## YHf$_2$Zr$_2$ScCo$_9$Ag$_2$ in P4/nmm, tetragonal
ML-r²SCAN results
interband ε2 (0.75 eV): 27.4